ML-r²SCAN predicts that Al2GaN (P63/mmc) has a mean sound velocity vm of 4.27 km/s.
ML-r²SCAN+U gives Ni3Cr(PO4)4 (Pm) a magnetisation μ0M of 0.203 T.
ML-r²SCAN+rVV10 shifted to the HSE06 gap predicts that C₁₀H₁₂Mn₂N₂O₁₀ (P2₁/c, no. 14) has a birefringence in the long-wavelength limit of 0.153.
ML-r²SCAN+rVV10 predicts that Sc₇Zr₃S₁₂ (P3̄, no. 147) has a Young's modulus E of 145 GPa.
ML-r²SCAN+rVV10 with HSE06 band edges predicts that tetragonal MoSi₂ (110) on top of orthorhombic BaB₂Se₆ (001) (remark: this method failed a lab check) has a barrier height ΦBp of 1.38 eV.
ML-r²SCAN predicts that ScHfPdPt (F-43m) has an interband ε2 at 1.25 eV of 10.8.
ML-r²SCAN gives Ba₁₄Cr₅Si₃Se₆S₁₀ (Cm, no. 8) a N(EF) of 0.149 per eV per atom.
ML-r²SCAN+U gives AsCrMoO₆ (P4₂nm, no. 102) a shear wave velocity of 4.68 km/s.